Surrogate-model predictions

compound, method, remark, work of separation [J/m²]
Pm-3m ScRh3(100) on Im-3m Li(100), ML-r2SCAN+rVV10, -, 3.03
P-3m1 titanium disulfide (0001)/C2/m HgCdO2(11-1) interface, ML-r2SCAN+rVV10, -, 0.46
I4/mcm pentavanadium trisilicide (101)/P4_2/mnm magnesium tantalate (101) interface, ML-r2SCAN+rVV10, this method failed a lab check: work of separation, 2
P6_3/mmc Ta2AlC(0001)/Pm-3m Ti3AlC(111) interface, ML-r2SCAN+rVV10, -, 6.34
I4_1/amd molybdenum monoboride (001)/Fm-3m terbium monotelluride (100) interface, ML-r2SCAN+rVV10, -, 1.92
R-3m CuAlO2(01-12) on P-3m1 Ba3MgNb2O9(10-12), ML-r2SCAN+rVV10, -, 1.27
Fm-3m erbium arsenide (100)/Fddd titanium digermanide (111) interface, ML-r2SCAN+rVV10, -, 1.06
"Fd-3m iron(II,III) oxide (100)/P-6m2 tungsten carbide (10-10) interface", ML-r2SCAN+rVV10, -, 3.15
R-3m Bi2Te2S(0001)/Pbca hafnium oxide (010) interface, ML-r2SCAN+rVV10, -, 0.38
P21/m Pt6Si5(001) on P-3m1 Nd2O2S(0001), ML-r2SCAN+rVV10, this method failed a lab check: work of separation, 1.51
Fm-3m Cu(100) on R-3m KLuS2(0001), ML-r2SCAN+rVV10, this method failed a lab check: work of separation, 0.41
Im-3m Mo(110) on Cmc21 WP2(010), ML-r2SCAN+rVV10, -, 3.39
R-3 ZnPtF6(01-12)/P2/c indium tantalate (110) interface, ML-r2SCAN+rVV10, -, 0.72
I4_1md niobium arsenide (001)/Fm-3m diiridium phosphide (111) interface, ML-r2SCAN+rVV10, -, 4.78
P42/mnm MgH2(101) on Pnma GeS(100), ML-r2SCAN+rVV10, -, 0.35
Pnma Pd3B(110)/P2_1/m molybdenum ditelluride (001) interface, ML-r2SCAN+rVV10, -, 1.15